Approximate values from a learned model

When the (110) surface of Co2MoSc (P4/mmm) is calculated with ML-r2SCAN, the vacuum work function is 4.04 eV.
We ran ML-r²SCAN with HSE06 band edges on phosphorus-site sulfur (S(P)) in triclinic RuSi4P4 (P1, triclinic) (optimal growth conditions for forming the defect) (remark: further charges may be stable) and found that its energy of defect formation with the Fermi level at the gap centre is 0.61 eV.